Estimated by a model fitted to DFT

Q: What does ML-r2SCAN+rVV10 give for the perovskite Ti3AlC(100)/cubic SnTe(100) interface (remark: this method failed a lab check: work of separation)?
A: The work per unit area to separate the interface into two free surfaces is 1.83 J/m².

Q: What does ML-r2SCAN+rVV10 give for CoAl(110) deposited on Pt-ended PtCoO2(0001) (remark: this method has passed no lab check, and failed one on pairs that react)?
A: The reversible work per unit area to separate the interface into two free surfaces is 5.69 J/m².

Task: estimate the ML-r2SCAN+rVV10 result for P-6m2 NbN(10-11) on Pm-3m FeCo(110).
Answer: work per unit area to separate the interface into two free surfaces 3.99 J/m²

Q: What does ML-r2SCAN+rVV10 give for the monoclinic Al2O3(100)/orthorhombic RuAs2(010) interface?
A: The work per unit area to separate the interface into two free surfaces is 0.5 J/m².

Task: estimate the ML-r2SCAN+rVV10 result for the orthorhombic CaZrO3(010)/cubic GaP(110) interface.
Answer: work per unit area to separate the interface into two free surfaces 1.13 J/m²

Q: What does ML-r2SCAN+rVV10 give for the hexagonal Hf5Si3(10-11)/tetragonal InGaP2(112) [zincblende (110)] interface (remark: this method failed a lab check: work of separation)?
A: The work per unit area to separate the interface into two free surfaces is 2.36 J/m².

Task: estimate the ML-r2SCAN+rVV10 result for the TaN(10-10) [P-62m]/orthorhombic PdGe(101) interface.
Answer: work per unit area to separate the interface into two free surfaces 2.9 J/m²

Q: What does ML-r2SCAN+rVV10 give for Fd-3m HfMo2(110) on Ama2 Sr2GeSe4(010) (remark: this method failed a lab check: work of separation)?
A: The work per unit area to separate the interface into two free surfaces is 2.11 J/m².